Estimated by a model fitted to DFT

Task: estimate the surrogate DFT-HSE06 result for a substitutional Se atom neighboring Cu in an interstitial position in diamond cubic Si in Fd-3m.
Answer: complex binding energy (neutral pair from neutral constituents, positive = bound) 0.78 eV

Task: estimate the surrogate DFT-HSE06 result for a Be-on-Si substitution neighboring H in an interstitial position in 3C-SiC in F-43m.
Answer: complex binding energy (Fermi energy at the conduction band edge, positive = bound) 1.87 eV

Task: estimate the ML-predicted DFT-HSE06 result for a Ga-on-Ce substitution neighboring H in an interstitial position in ceria (CeO2).
Answer: complex binding energy (Ga_Ce⁻ + H_i⁺ ⇌ (Ga_Ce–H_i)⁰, positive = bound) 0.82 eV

Task: estimate the estimated DFT-HSE06 result for a vacancy of N next to interstitial Ga in wurtzite GaN in P63mc (remark: shallow levels aren't counted).
Answer: (0/−) defect level above the top of the valence band 3.17 eV

Q: What does ML-predicted DFT-HSE06 give for an As-on-O substitution neighboring a Sr-on-Hf substitution in monoclinic HfO2 (remark: shallow levels aren't counted)?
A: The (2−/3−) defect level above the top of the valence band is 3.18 eV.

Q: What does ML-predicted DFT-HSE06 give for a B-on-Ga substitution neighboring Ni in an interstitial position in zinc-blende GaAs?
A: The complex binding energy (B_Ga⁰ + Ni_i⁰ ⇌ (B_Ga–Ni_i)⁰, positive = bound) is 0.17 eV.

Task: estimate the estimated DFT-HSE06 result for a Ca-on-Ti substitution neighboring a W-on-Ti substitution in rutile TiO2 (remark: shallow levels aren't counted).
Answer: (0/−) defect level above the top of the valence band 2.79 eV

Task: estimate the ML-predicted DFT-HSE06 result for a Ti-on-Zr substitution neighboring a Ti-on-Zr substitution in baddeleyite (ZrO2).
Answer: complex binding energy (Ti_Zr⁻ + Ti_Zr⁻ ⇌ (Ti_Zr–Ti_Zr)²⁻, positive = bound) -0.11 eV